# Predictions of a model fitted to DFT for possibly hypothetical materials (not calculations)

crystal, symmetry, method, predicted band gap [eV]
Mn2Ba2SeSO2, Cmm2, ML-DD-r2SCANH with spin-orbit coupling, 3.47